Within ML-r²SCAN, ordered ZnSe₀.₂₅S₀.₇₅ [P4̄3m] is found to have a m_h of 0.77 m_e. Within ML-r2SCAN+U, Ba5Co4AgO14 [P-1] is found to have a m_h of 7.9 m_e. KU₂Tl₃Br₄Cl₈ [C2/m] was studied in ML-r2SCAN+U+rVV10, where its m_h equals 22.9 m_e. Within ML-r²SCAN, Pb₂HfS₄ [Pbam] is found to have a m_h of 0.64 m_e. Within ML-r2SCAN+rVV10, Hg(O₂)F₄ [P1̄] is found to have a m_h of 4.6 m_e. Ca₂RuReO₆ [P2₁/c] was studied in ML-r2SCAN+U, where its m_h equals 2.36 m_e. Within ML-r²SCAN, La₄O₄Se₂S [Amm2] is found to have a m_h of 0.94 m_e. Within ML-r2SCAN+rVV10, KBi₅S₈ [Cm] is found to have a m_h of 1.12 m_e. AlTe4O12 [P1] was studied in ML-r2SCAN+U, where its m_h equals 3.4 m_e. Within ML-r2SCAN+rVV10, Sn₃Te₂Se [Cmc2₁] is found to have a m_h of 0.296 m_e. Within ML-r²SCAN, Al₂InGaN₄ [P2₁] is found to have a m_h of 1.49 m_e. Within ML-r²SCAN, BaMgTe₂O₇ [Ama2] is found to have a m_h of 2.76 m_e. In₂Ga₂Ge₃Te₁₀ [Pc] was studied in ML-r2SCAN+rVV10, where its m_h equals 0.88 m_e. Within ML-r²SCAN, NaCaCoF6 [P321] is found to have a m_h of 48 m_e. Within ML-r2SCAN+rVV10, Cs8Pa8Se15S5 [R32] is found to have a m_h of 24.0 m_e. Within ML-r²SCAN, CaPu(VO₄)₂ [C2/c] is found to have a m_h of 10.8 m_e. Within ML-r2SCAN+rVV10, averaged at 300 K, scheelite-type NaSmMo₂O₈ [I4̄] is found to have an average hole effective mass of 3.5 m_e. Cu₂InAlSe₄ [I4̄2m] was studied in ML-r²SCAN, where its m_h equals 0.80 m_e. Within ML-HSE06 with spin-orbit coupling where it matters, averaged at 300 K, over all directions, Be₂AlInAg₂Te₆ [C222₁] (carriers: holes) is found to have a ⟨m_h*⟩ (HSE06) of 0.48 m_e. Zr₂Pd₂I₆Br₃Cl₃ [P1̄] was studied in ML-r2SCAN+rVV10, where its m_h equals 2.31 m_e. Within ML-r2SCAN+rVV10, CsLiSeCl6 [P312] is found to have a m_h of 17.5 m_e. Ca₂Ac₃As₃H₄ [I4/mmm] was studied in ML-r2SCAN, averaged at 300 K, over all directions, where its average hole effective mass equals 0.43 m_e. Within ML-r2SCAN+rVV10, without spin-orbit coupling, averaged at 300 K, over all directions, Mg3Zn2Hg3S8 [R-3] is found to have an average hole effective mass of 1.29 m_e. MnAl₂I₆Br₂ [C2/m] was studied in ML-r2SCAN+U+rVV10, where its m_h equals 3.20 m_e. K₂CaI₄ [Pbam] was studied in ML-r²SCAN, where its m_h equals 1.95 m_e. Ge₂CoPbO₆ [P2₁/c] was studied in ML-r2SCAN+U, averaged at 300 K, where its average hole effective mass equals 8.5 m_e. Na₂PbBr₆ [P3̄1m] was studied in ML-r2SCAN+rVV10, where its m_h equals 3.00 m_e. LiSr₄BiTe₃ [P4/nmm] was studied in ML-r2SCAN+rVV10, where its m_h equals 0.53 m_e. LuSc₃O₆ [I4₁/a] was studied in ML-r²SCAN, where its m_h equals 3.21 m_e. H20C18NO5 [P-1] was studied in ML-r2SCAN+rVV10, where its m_h equals 11.2 m_e. CoMnTaO₆ [P1̄] was studied in ML-r2SCAN+U, where its m_h equals 3.7 m_e. Within ML-r²SCAN, La3Sn2O9 [P-1] is found to have a m_h of 5.8 m_e.